Within ML-r2SCAN+rVV10, the rhenium(0001)/platinum ditelluride monolayer junction is found to have a unrelaxed work of separation of 1.7 J/m².